Machine-learning estimates, not calculations

With estimated r2SCAN+rVV10, we obtain for Fe4N (110) on a BiGaO3 (100) substrate (remark: this method failed a lab check: work of separation) a work of separation of 2.34 J/m².